Machine-learning estimates, not calculations

According to estimated HSE06, the N vacancy adjacent to Sn on the Al site in wurtzite aluminium nitride (space group P6$_3$mc, No. 186) has an E$_b$ (isolated defects minus complex) for ($\mathrm{Sn_{Al}}$-$\mathrm{V_{N}}$)$^{0}$ formed from $\mathrm{Sn_{Al}}^{0}$ + $\mathrm{V_{N}}^{0}$ of 3.15 eV.

According to surrogate HSE06, a N interstitial defect adjacent to a Sb substitutional in diamond-cubic germanium (space group Fd-3m, No. 227) has an E$_b$ (isolated defects minus complex) for ($\mathrm{Sb_{Ge}}$-$\mathrm{N_{i}}$)$^{0}$ formed from $\mathrm{Sb_{Ge}}^{1+}$ + $\mathrm{N_{i}}^{1-}$ of 0.57 eV.

According to surrogate HSE06, Cd on Si's site next to interstitial Ni in zinc-blende SiGe (space group F-43m) (an ordered alloy) has an E$_b$ (isolated defects minus complex) for ($\mathrm{Cd_{Si}}$-$\mathrm{Ni_{i}}$)$^{0}$ formed from $\mathrm{Cd_{Si}}^{0}$ + $\mathrm{Ni_{i}}^{0}$ of 0.71 eV.

At the ML-predicted HSE06 level, a Cu interstitial defect adjacent to F on the Si site in 4H-carborundum shows an E$_b$ (isolated defects minus complex) for Fermi level at the conduction band minimum of 2.94 eV.

According to ML-HSE06, an O interstitial defect adjacent to Zn on the Ga site in wurtzite gallium(III) nitride (space group P6$_3$mc, No. 186) has an E$_b$ (isolated defects minus complex) for ($\mathrm{Zn_{Ga}}$-$\mathrm{O_{i}}$)$^{0}$ formed from $\mathrm{Zn_{Ga}}^{1-}$ + $\mathrm{O_{i}}^{1+}$ of 1.03 eV.

According to ML-HSE06, Li on the Ti site adjacent to Al on the Ti site in anatase titania has an E$_b$ (isolated defects minus complex) for ($\mathrm{Al_{Ti}}$-$\mathrm{Li_{Ti}}$)$^{1-}$ formed from $\mathrm{Al_{Ti}}^{1-}$ + $\mathrm{Li_{Ti}}^{0}$ of 0.48 eV.

At the ML-HSE06 level, a Li interstitial defect adjacent to F on the O site in theta-aluminium oxide shows an E$_b$ (isolated defects minus complex) for Fermi level in the middle of the gap of -0.56 eV.

According to surrogate HSE06, a Mn interstitial defect adjacent to Na on the Si site in β-trisilicon tetranitride (space group P6$_3$/m, No. 176) has an E$_b$ (isolated defects minus complex) for ($\mathrm{Na_{Si}}$-$\mathrm{Mn_{i}}$)$^{2+}$ formed from $\mathrm{Na_{Si}}^{0}$ + $\mathrm{Mn_{i}}^{2+}$ of 2.93 eV.

According to ML-predicted HSE06, Ge on Zn's site next to O on Zn's site in InGaZnO4 (space group P2/m) (an ordered alloy) has an E$_b$ (isolated defects minus complex) for ($\mathrm{Ge_{Zn}}$-$\mathrm{O_{Zn}}$)$^{2+}$ formed from $\mathrm{Ge_{Zn}}^{2+}$ + $\mathrm{O_{Zn}}^{0}$ of 0.48 eV.

At the surrogate HSE06 level, a N interstitial defect adjacent to Ca on the Hf site in m-hafnium dioxide shows an E$_b$ (isolated defects minus complex) for Fermi level at the conduction band minimum of -0.92 eV.

At the ML-predicted HSE06 level, Ge on Zr's site next to Re on Zr's site in monoclinic ZrO2 (space group P21/c) shows an E$_b$ (isolated defects minus complex) for ($\mathrm{Ge_{Zr}}$-$\mathrm{Re_{Zr}}$)$^{3-}$ formed from $\mathrm{Ge_{Zr}}^{2-}$ + $\mathrm{Re_{Zr}}^{1-}$ of -0.15 eV.

At the estimated HSE06 level, the Mo vacancy adjacent to Fe on the Mo site in 2H-molybdenum(IV) sulfide shows an E$_b$ (isolated defects minus complex) for Fermi level at the valence band maximum of 0.1 eV.

According to estimated HSE06, Sb on the Ga site adjacent to C on the O site in monoclinic gallia has an E$_b$ (isolated defects minus complex) for Fermi level at the conduction band minimum of 1.31 eV.

According to ML-HSE06, the Hf vacancy adjacent to P on the Zr site in monoclinic HfZrO$_4$ (hafnium zirconate) (space group Pc, No. 7) (an ordered alloy) has an E$_b$ (isolated defects minus complex) for ($\mathrm{P_{Zr}}$-$\mathrm{V_{Hf}}$)$^{1+}$ formed from $\mathrm{P_{Zr}}^{1+}$ + $\mathrm{V_{Hf}}^{0}$ of 0.83 eV.

At the ML-estimated HSE06 level, Mg on the Ge site adjacent to Al on the Ge site in alpha-quartz germanium oxide (space group P3$_1$21, No. 152) shows an E$_b$ (isolated defects minus complex) for ($\mathrm{Al_{Ge}}$-$\mathrm{Mg_{Ge}}$)$^{3-}$ formed from $\mathrm{Al_{Ge}}^{1-}$ + $\mathrm{Mg_{Ge}}^{2-}$ of -1.64 eV.

According to ML-HSE06, a Co interstitial defect adjacent to a Fe substitutional in diamond (carbon) has an E$_b$ (isolated defects minus complex) for Fermi level at the valence band maximum of -0.49 eV.

According to estimated HSE06, Re on the Si site adjacent to a N-on-O antisite in sinoite (disilicon dinitride oxide) has an E$_b$ (isolated defects minus complex) for ($\mathrm{N_{O}}$-$\mathrm{Re_{Si}}$)$^{1-}$ formed from $\mathrm{N_{O}}^{1-}$ + $\mathrm{Re_{Si}}^{0}$ of 0.45 eV.

At the ML-HSE06 level, the O vacancy adjacent to Mn on the Si site in tetragonal HfSiO$_4$ (hafnium orthosilicate) (space group I4$_1$/amd, No. 141) shows an E$_b$ (isolated defects minus complex) for ($\mathrm{Mn_{Si}}$-$\mathrm{V_{O}}$)$^{4+}$ formed from $\mathrm{Mn_{Si}}^{2+}$ + $\mathrm{V_{O}}^{2+}$ of -0.65 eV.

At the ML-estimated HSE06 level, N on the O site adjacent to K on the Mg site in B1 magnesia shows an E$_b$ (isolated defects minus complex) for Fermi level at the valence band maximum of 2.37 eV.

According to ML-HSE06, Se on the S site adjacent to Ba on the W site in tungstenite (tungsten disulphide) (space group P6$_3$/mmc, No. 194) has an E$_b$ (isolated defects minus complex) for neutral defects of 0.21 eV.

At the surrogate HSE06 level, Zn on the B site adjacent to P on the N site in h-boron nitride (space group P6$_3$/mmc, No. 194) shows an E$_b$ (isolated defects minus complex) for ($\mathrm{P_{N}}$-$\mathrm{Zn_{B}}$)$^{1+}$ formed from $\mathrm{P_{N}}^{1+}$ + $\mathrm{Zn_{B}}^{0}$ of 3.04 eV.

According to ML-HSE06, B on In's site next to Si on In's site in zinc-blende InP (space group F-43m) has an E$_b$ (isolated defects minus complex) for neutral defects of -0.09 eV.

According to ML-estimated HSE06, a Ni interstitial defect adjacent to Si on the Sb site in zinc-blende gallium(III) antimonide (space group F-43m, No. 216) has an E$_b$ (isolated defects minus complex) for ($\mathrm{Si_{Sb}}$-$\mathrm{Ni_{i}}$)$^{1-}$ formed from $\mathrm{Si_{Sb}}^{1-}$ + $\mathrm{Ni_{i}}^{0}$ of 0.2 eV.

According to ML-HSE06, P on Si's site next to interstitial Ni in diamond cubic Si (space group Fd-3m) has an E$_b$ (isolated defects minus complex) for ($\mathrm{P_{Si}}$-$\mathrm{Ni_{i}}$)$^{1+}$ formed from $\mathrm{P_{Si}}^{1+}$ + $\mathrm{Ni_{i}}^{0}$ of -0.08 eV.